Estimates from a network trained on simulations for known or invented materials.

ML-r2SCAN run on crystalline Pd3Hf on amorphous HfO2 (remark: a learned potential made the glass; this method failed a lab check) finished: effective work function = 4.15 eV
ML-r2SCAN run on crystalline Ag3Pt on amorphous SiO2 (remark: a learned potential made the glass; this method failed a lab check) finished: effective work function = 4.42 eV
ML-r2SCAN run on PtZr gate on a-HfO2, with 4.5 O/nm² at the interface (remark: a learned potential made the glass; this method failed a lab check) finished: effective work function = 3.90 eV
ML-r2SCAN run on crystalline Mo3YN4 gate on a-Al2O3 (remark: a learned potential made the glass; this method failed a lab check) finished: effective work function = 3.46 eV
ML-r2SCAN run on largely disordered Mg gate on a-Al2O3, with 7 O/nm² at the interface (remark: a learned potential made the glass; this method failed a lab check) finished: effective work function = 3.08 eV
ML-r2SCAN run on largely disordered Al3Mg on amorphous ZrO2 with 2 O/nm² between them (remark: a learned potential made the glass; this method failed a lab check) finished: effective work function = 3.51 eV
ML-r2SCAN run on crystalline Zr3TiN4 gate on a-HfSiO4, with 2 O/nm² at the interface (remark: a learned potential made the glass; this method failed a lab check) finished: effective work function = 4.28 eV
ML-r2SCAN run on Hf3Sr on amorphous SiO2 (remark: a learned potential made the glass; this method failed a lab check) finished: effective work function = 2.88 eV
ML-r2SCAN run on LuRu on amorphous Al2O3 (remark: a learned potential made the glass; this method failed a lab check) finished: effective work function = 3.51 eV
ML-r2SCAN run on largely disordered BeMo gate on a-HfO2, with 4.5 O/nm² at the interface (remark: a learned potential made the glass; this method failed a lab check) finished: effective work function = 4.18 eV
ML-r2SCAN run on AgSi gate on a-HfO2 (remark: a learned potential made the glass; this method failed a lab check) finished: effective work function = 3.90 eV
ML-r2SCAN run on Ti3Sb on amorphous HfO2 (remark: a learned potential made the glass; this method failed a lab check) finished: effective work function = 3.54 eV
ML-r2SCAN run on Mg3Ta gate on a-ZrO2 (remark: a learned potential made the glass; this method failed a lab check) finished: effective work function = 3.52 eV
ML-r2SCAN run on Os3Ni gate on a-Al2O3 (remark: a learned potential made the glass; this method failed a lab check) finished: effective work function = 4.56 eV
ML-r2SCAN run on W3Cd on amorphous Al2O3 (remark: a learned potential made the glass; this method failed a lab check) finished: effective work function = 4.03 eV
ML-r2SCAN run on largely disordered Zr3Ni gate on a-HfO2, with 4.5 O/nm² at the interface (remark: a learned potential made the glass; this method failed a lab check) finished: effective work function = 3.59 eV
ML-r2SCAN run on HfRu gate on a-HfSiO4, with 4.5 O/nm² at the interface (remark: a learned potential made the glass; this method failed a lab check) finished: effective work function = 4.32 eV
ML-r2SCAN run on Co3Hf gate on a-ZrO2 (remark: a learned potential made the glass; this method failed a lab check) finished: effective work function = 4.02 eV
ML-r2SCAN run on VIn gate on a-ZrO2 (remark: a learned potential made the glass; this method failed a lab check) finished: effective work function = 4.02 eV
ML-r2SCAN run on Zn3Be gate on a-HfO2 (remark: a learned potential made the glass; this method failed a lab check) finished: effective work function = 3.65 eV
ML-r2SCAN run on crystalline V3MoN4 gate on a-ZrO2 (remark: a learned potential made the glass; this method failed a lab check) finished: effective work function = 3.83 eV
ML-r2SCAN run on crystalline MoNb gate on a-HfO2 (remark: a learned potential made the glass; this method failed a lab check) finished: effective work function = 3.89 eV
ML-r2SCAN run on V3Cd gate on a-SiO2 (remark: a learned potential made the glass; this method failed a lab check) finished: effective work function = 3.83 eV
ML-r2SCAN run on crystalline La3AlN4 on amorphous ZrO2 (remark: a learned potential made the glass; this method failed a lab check) finished: effective work function = 3.65 eV
ML-r2SCAN run on NbCa on amorphous HfO2 with 7 O/nm² between them (remark: a learned potential made the glass; this method failed a lab check) finished: effective work function = 3.29 eV
ML-r2SCAN run on WTa on amorphous Al2O3 (remark: a learned potential made the glass; this method failed a lab check) finished: effective work function = 3.92 eV
ML-r2SCAN run on Mo3Ga on amorphous SiO2 (remark: a learned potential made the glass; this method failed a lab check) finished: effective work function = 4.19 eV
ML-r2SCAN run on CaW gate on a-Al2O3 (remark: a learned potential made the glass; this method failed a lab check) finished: effective work function = 3.28 eV
ML-r2SCAN run on TlPt gate on a-Al2O3 (remark: a learned potential made the glass; this method failed a lab check) finished: effective work function = 4.10 eV
ML-r2SCAN run on Be3Hf gate on a-HfSiO4 (remark: a learned potential made the glass; this method failed a lab check) finished: effective work function = 3.93 eV
ML-r2SCAN run on crystalline Ti3YC4 gate on a-Al2O3, with 4.5 O/nm² at the interface (remark: a learned potential made the glass; this method failed a lab check) finished: effective work function = 3.58 eV
ML-r2SCAN run on Ta3Sr on amorphous Al2O3 (remark: a learned potential made the glass; this method failed a lab check) finished: effective work function = 3.26 eV